All results below come from a machine-learned surrogate that estimates what the named method would give; none is a calculation or measurement. Some random noise has been added.

For the S-on-Si substitution at the plane of contact between Ni2B and Si(001) (remark: an idealized interface), the segregation energy (dopant energy at the best interface site minus that inside the semiconductor) expected from surrogate r2SCAN is -1.4 eV.
Note on Hf at an interstitial site at the interface that Si(110) forms with CuS2 (relaxed from COD 9000742) (remark: an idealized interface): interfacial segregation energy with surrogate r2SCAN is -5.2 eV.
Result for WP2 on Si(111) with Sb substituting for Si at the interface (remark: an idealized interface), surrogate r2SCAN level, dopant segregation energy: -0.2 eV.
In the case of an extra C atom between lattice sites at an interface site in the Er3Si5/Si(110) stack (remark: an idealized interface), the bulk-to-interface transfer energy (dopant energy at the best interface site minus that in the semiconductor) from surrogate r2SCAN is -3.40 eV.
The surrogate r2SCAN value of the segregation energy per atom (most stable interface position minus a position inside the semiconductor) for In on the Si sublattice at the boundary between Si(001) and a film of W (remark: an idealized interface) is about -1.5 eV.
The surrogate r2SCAN data give the dopant segregation energy (positive if the dopant prefers the semiconductor interior to every interface site) for one Mn atom in an interstitial position at the interface of Pb (fcc) on Si(001) (remark: an idealized interface) as -1.3 eV.
